terbium copper tin selenide (Tb3CuSnSe7) [P63, No. 173] by ML-r2SCAN+rVV10 => E_f -1.49 eV per atom
interface between crystalline Os and a-ZrO2 by ML-r²SCAN (remark: a learned potential made the glass; this method failed a lab check) => gate electrode EWF 4.56 eV
LuLa2NaGe2O8F2 [P-1, No. 2] by ML-r²SCAN => B0 95 GPa
(MgO)0.632(TiO2)0.316(Al2O3)0.053 glass by ML-r²SCAN (remark: a learned potential made the glass) => ε(0) 14.6
(HfO2)0.636(La2O3)0.298(Nb2O5)0.026(TeO2)0.04 glass by ML-r2SCAN with HSE06's shift (remark: a learned potential made the glass; this method failed a lab check) => predicted band gap energy by the Tauc method 4.72 eV
P-4m2 AlInAs2(112) [zincblende (110)] on Pnma P2O5(100), fit 2 by ML-r2SCAN+rVV10 with HSE06 band edges => hole barrier from the film into the substrate 5.97 eV
MgCaCrCl7 [Pnma] by ML-r2SCAN+U => shear modulus 11.8 GPa
rock-salt LiI(100)/InSe(0001) (P63/mmc) interface by ML-r2SCAN+rVV10 with HSE06 band edges => hole barrier from the film into the substrate -0.52 eV
AgGeAuS3 [P-1, No. 2] by ML-HSE => electronic dielectric constant 6.18
Ta5Si3 deposited on AlGaAs2(110) by ML-r2SCAN with HSE06 band edges (remark: this method failed a lab check) => electron Schottky barrier 0.78 eV
titanium niobium germanide (Ti2NbGe2) [P4/mbm, No. 127] by ML-r²SCAN => predicted band-gap energy 0.00 eV
(Al2O3)0.316(SiO2)0.539(ZnO)0.145 glass by ML-r2SCAN+rVV10 (remark: a learned potential made the glass) => energy of formation ΔEf -2.94 eV per atom
Nb(110) on top of La2SiO5(−101) by ML-r2SCAN+rVV10 (remark: this method failed a lab check) => interfacial cleavage energy 1.43 J m-2
In2Ba6NF [Fm-3m, No. 225] by ML-r2SCAN+rVV10 => shear modulus 15.6 GPa
AgCu6Ga17O32 [P-42m], neutral O vacancy, O-rich by ML-r²SCAN => formation energy 2.63 eV
Ba6Ge4S7O7 [I4/mmm, No. 139] by ML-r2SCAN+rVV10 => B0 56 GPa